ML-r2SCAN with HSE06's shift gives glassy niobium phosphorus strontium oxide (Nb₀.₄₅P₀.₃₂Sr₀.₂₃O₂.₁₅₅) (remark: a learned potential made the glass; this method failed a lab check) a predicted Tauc optical gap of 4.50 eV.